ML estimates (not first-principles results)

[ML-r²SCAN+rVV10] melt-quenched amorphous Te0.71Ge0.17Sb0.12 (remark: a learned potential made the glass): formation energy = 0.1 eV/atom
[ML-r²SCAN+rVV10] melt-quenched amorphous S0.42Se0.41P0.17 (remark: a learned potential made the glass): formation energy = 0.0 eV/atom
[ML-r²SCAN+rVV10] amorphous Fe83Mg17 oxide (remark: a learned potential made the glass): formation energy = -2.2 eV/atom
[ML-r²SCAN+rVV10] melt-quenched amorphous silicon yttrium aluminum magnesium oxynitride (Si0.83Y0.07Al0.06Mg0.04O1.378N0.345) (remark: a learned potential made the glass): formation energy = -2.6 eV/atom
[ML-r²SCAN+rVV10] amorphous Al83La17 oxynitride with 23% N (remark: a learned potential made the glass): formation energy = -2.8 eV/atom
[ML-r²SCAN+rVV10] melt-quenched amorphous Zr0.54Si0.24B0.16Al0.06O1.89 (remark: a learned potential made the glass): formation energy = -3.3 eV/atom
[ML-r²SCAN+rVV10] melt-quenched amorphous boron-carbon-nitrogen-hydrogen (35 at.% B, 6 at.% C, 27 at.% N and 32 at.% H, density 1.651 g/cm³) (remark: a learned potential made the glass): formation energy = -0.6 eV/atom
[ML-r²SCAN+rVV10] melt-quenched amorphous Al0.61In0.22Ga0.17Ox (remark: a learned potential made the glass): formation energy = -2.7 eV/atom
[ML-r²SCAN+rVV10] amorphous Zr41Hf32Ba27 oxynitride with 22% N (remark: a learned potential made the glass): formation energy = -3.1 eV/atom
[ML-r²SCAN+rVV10] melt-quenched amorphous S0.35As0.24Te0.21Ge0.2 (remark: a learned potential made the glass): formation energy = -0.1 eV/atom
[ML-r²SCAN+rVV10] amorphous Sb53Mg47 oxynitride with 58% N (remark: a learned potential made the glass): formation energy = -1.2 eV/atom
[ML-r²SCAN+rVV10] amorphous Ge50Sb5Te26Se19 (remark: a learned potential made the glass): formation energy = 0.0 eV/atom